La2MoCu3 (space group #25); ML-r²SCAN; shear modulus 18.5 GPa